Neural-network predictions for real and hypothetical materials (not first-principles results)

With ML-r2SCAN, we obtain for PuZn3As3 (R-3) an estimated band gap of 0.15 eV. With ML-r2SCAN+U, we obtain for Li2ZnCoF6 (R3) an energy of formation of -2.76 eV/atom. With ML-r2SCAN with HSE06 band edges, we obtain for Be on B's site in CaB4O7 (Pmn21) (in the growth that favours it most) (remark: further charges may be stable) a formation energy with Fermi level in mid gap of -1.10 eV. With ML-PBEsol, we obtain for CrSiAs(001) (P4/nmm) a work function of 5.07 eV. Calculations on SNbMnB6 (P63/mmc) with ML-r2SCAN yield an energy of formation of -0.42 eV/atom. With ML-r2SCAN, we obtain for glassy Zr–Hf–Si (16 at.% Zr, 11 at.% Hf and 73 at.% Si) (remark: a learned potential made the glass) a formation energy of -0.17 eV/atom. With ML-r2SCAN, we obtain for MgTc2O4 (Pnnm) an electronic permittivity by r2SCAN of 8.3. With ML-r2SCAN+rVV10 with HSE06 band edges, we obtain for Pnma Ca2SiO4(010) on Fm-3m CaS(100) a valence offset (film less substrate) of -1.75 eV. Calculations on an InP/In0.5625Al0.4375As0.5P0.1875Sb0.3125 heterostructure, coherently strained to (001)-oriented InP with ML-HSE06 + spin-orbit coupling (remark: this method failed a lab check) yield a hole barrier from the first layer into the second of -0.62 eV. Calculations on InP(001) contacted by PdGa5 with ML-r2SCAN yield an interface energy of 0.39 J/m². With ML-r2SCAN, we obtain for glassy SiBLiOx (Si:B:Li = 51:33:16) (remark: a learned potential made the glass) a static dielectric constant of 4.42. With ML-r2SCAN, we obtain for Na4HfTiTl4Te8 (I4mm) a bulk modulus of 20.6 GPa. Calculations on Li3Dy6In6Fe5Sn7(101) (Immm) with ML-r2SCAN yield a work function of 3.84 eV. With ML-r2SCAN, we obtain for Ba2MgPd2Al(130) (Ibam) a surface energy of 0.49 J/m2. Calculations on NiAu2GaO6 (C2/c) with ML-HSE06 yield an estimated band gap of 2.01 eV. With ML-HSE06, we obtain for amorphous As63Al21Sc16 oxynitride with 23% N (remark: a learned potential made the glass) an estimated gap with tail states of 3.75 eV.